{"compound": "SrMgSe₂", "space_group": "R-3m", "method": "ML-r2SCAN meta-GGA", "phonon cut-off frequency ν_max [cm-1]": 277}
{"compound": "NaBr", "space_group": "Fm-3m", "method": "ML-r²SCAN+rVV10", "phonon cut-off frequency ν_max [cm-1]": 209}
{"compound": "Ag₂SbTe₅", "space_group": "P-1", "method": "ML-r²SCAN+rVV10", "phonon cut-off frequency ν_max [cm-1]": 156}
{"compound": "Ho₂MnB₄O₁₀", "space_group": "P2₁/c", "method": "ML-r2SCAN meta-GGA", "phonon cut-off frequency ν_max [cm-1]": 1274}